formula  theory  remark  estimated band gap excluding tail states [eV]
amorphous Ge26As22Se38Te14  ML-HSE06  a learned potential made the glass  1.76